{"formula": "iron tin silicide Fe6Sn2Si", "sg": "P-62m", "xc": "ML-r2SCAN", "net magnetization [T]": 1.358}
{"formula": "nickel magnesium antimonide Ni15Mg4Sb", "sg": "P4/mmm", "xc": "ML-r2SCAN", "largest atomic magnetic moment [μ_B]": 0.62}
{"formula": "CaIr3Cu2", "sg": "P1", "xc": "ML-r2SCAN", "volume dependence of the magnetic moment, ∂ln m/∂ln V": 3.90}
{"formula": "Th-Ta-Ir-Au compound Th20Ta4Ir6Au5", "sg": "R-3m", "xc": "ML-r2SCAN", "interband ε_2 at 1.25 eV": 44.2}
{"formula": "radium strontium bismuth oxide Ra2Sr2Bi2O", "sg": "I4/mmm", "xc": "ML-r²SCAN+rVV10", "energy of the next conduction band above the lowest one [eV]": 0.76}
{"formula": "face-centered cubic Ac(100)/cubic GaSb(110) stack", "xc": "ML-r²SCAN+rVV10", "shortest distance across the interface [Å]": 3.12}
{"formula": "nickel aluminum titanium oxide NiAl6TiO12", "sg": "R-3", "xc": "ML-r2SCAN", "largest atomic magnetic moment [μ_B]": 1.64}
{"formula": "Mg2CuBTe4", "sg": "I-42m", "case": "at T = 300 K", "xc": "ML-r²SCAN+rVV10", "volumetric specific heat at constant volume [MJ/(m³ K)]": 1.41}
{"formula": "a-Si-As-Sb-Ge (25 at.% As, 17 at.% Sb and 12 at.% Ge, balance Si)", "xc": "ML-r²SCAN+rVV10", "remark": "a learned potential made the glass", "average nearest-neighbor bond length [Å]": 2.473}
{"formula": "MgSSe4", "sg": "C2/m", "xc": "ML-r²SCAN+rVV10", "DOS-weighted average phonon frequency ω_av [cm⁻¹]": 168}
{"formula": "strontium rhodium copper phosphide Sr2RhCuP", "sg": "P4/mmm", "xc": "ML-r2SCAN", "reflectance at 550 nm [%]": 48.0}
{"formula": "thallium dysprosium sulfide TlDyS2", "sg": "R-3m", "xc": "ML-HSE06", "optical index n": 2.53}
{"formula": "magnesium gold arsenide Mg5Au2As", "sg": "Pbam", "xc": "ML-r2SCAN", "estimated band gap including spin-orbit coupling [eV]": 0.00}
{"formula": "Mg-Ir-Ga compound Mg2Ir9Ga7", "sg": "Cmmm", "xc": "ML-r2SCAN", "mass per unit volume [g/cm3]": 15.0}
{"formula": "monoclinic MgWO4(010)/cubic GaAs(111)B stack, lattice match 2", "xc": "ML-r²SCAN+rVV10", "interfacial dipole energy [eV]": -0.94}
{"formula": "TiMo2N3", "sg": "R32", "xc": "ML-r2SCAN", "elastic modulus (E) [GPa]": 501}